crystal & space group & functional & CB spin-splitting coefficient α [eV Å] \\
\hline
CaGeF$_{6}$ & No. 148 & ML-r2SCAN + SOC & 0.0000 \\